Neural-network predictions:

Q: What does ML-r2SCAN+rVV10 give for Hf-terminated SrHfO3(101) (orthorhombic perovskite structure) covered by Zn(0001) (remark: this method failed a lab check)?
A: The work of separation is 0.86 J/m².